# Predictions of a model fitted to DFT for materials that may not exist (not simulated directly)

Task: estimate the ML-r2SCAN+rVV10 result for In3Mg2As3 [P-62m].
Answer: intensity reflection coefficient at 633 nm 49 %

Task: estimate the ML-r2SCAN result for AuPdS2 [P4/mmm].
Answer: intensity reflection coefficient at 633 nm 39 %

Task: estimate the ML-r2SCAN result for Sn2GaHf2Ag7 [Cmmm].
Answer: intensity reflection coefficient at 633 nm 59 %

Task: estimate the ML-r2SCAN+rVV10 result for Ni2Ti3Zr10Sb6Se4 [P6_3mc].
Answer: intensity reflection coefficient at 633 nm 48 %

Task: estimate the ML-r2SCAN result for W4Pd5Mg [P4/mmm].
Answer: intensity reflection coefficient at 633 nm 63 %

Q: What does ML-r2SCAN give for CuHf2C [P6_3/mmc]?
A: The intensity reflection coefficient at 633 nm is 48 %.

Task: estimate the ML-r2SCAN result for PtIrAu2 [P4/mmm].
Answer: intensity reflection coefficient at 633 nm 71 %

Task: estimate the ML-r2SCAN result for TiCo4Al3 [I4/mmm].
Answer: intensity reflection coefficient at 633 nm 47 %

Task: estimate the ML-r2SCAN result for Y2C2Te [C2/c].
Answer: intensity reflection coefficient at 633 nm 37 %

Q: What does ML-r2SCAN give for ScRh5Fe2 [P4/mmm]?
A: The intensity reflection coefficient at 633 nm is 66 %.

Q: What does ML-r2SCAN give for PtRh6W [C2/m]?
A: The intensity reflection coefficient at 633 nm is 75 %.

Q: What does ML-r2SCAN give for Ga4Mg3Ba2Sb [P-4m2]?
A: The intensity reflection coefficient at 633 nm is 51 %.

Q: What does ML-r2SCAN give for Ra3Sc8Sn6As3Pt3 [Cmmm]?
A: The intensity reflection coefficient at 633 nm is 46 %.

Task: estimate the ML-r2SCAN result for GaCr2Pt [P4/mmm].
Answer: intensity reflection coefficient at 633 nm 51 %

Task: estimate the ML-r2SCAN result for RuY2Ge3 [R-3m].
Answer: intensity reflection coefficient at 633 nm 52 %

Task: estimate the ML-r2SCAN+rVV10 result for Cu2MgYb2Ba4H3 [R3m].
Answer: intensity reflection coefficient at 633 nm 44 %

Task: estimate the ML-r2SCAN result for AuPtTi [Pnma].
Answer: intensity reflection coefficient at 633 nm 50 %

Q: What does ML-r2SCAN give for Co2NbTi3 [P4/mmm]?
A: The intensity reflection coefficient at 633 nm is 54 %.

Task: estimate the ML-r2SCAN+rVV10 result for NiTiPSe2N [P2_1/c].
Answer: intensity reflection coefficient at 633 nm 40 %

Q: What does ML-r2SCAN+rVV10 give for Bi4Be [I4_1/a]?
A: The intensity reflection coefficient at 633 nm is 66 %.

Task: estimate the ML-r2SCAN result for AuRhSr6Ba2 [Fm-3m].
Answer: intensity reflection coefficient at 633 nm 54 %

Q: What does ML-r2SCAN give for Sn6In3Ba2 [P-62m]?
A: The intensity reflection coefficient at 633 nm is 61 %.

Q: What does ML-r2SCAN+rVV10 give for RuPm2Si [R-3]?
A: The intensity reflection coefficient at 633 nm is 54 %.

Task: estimate the ML-r2SCAN result for AlNi2Cu4La [R-3m].
Answer: intensity reflection coefficient at 633 nm 65 %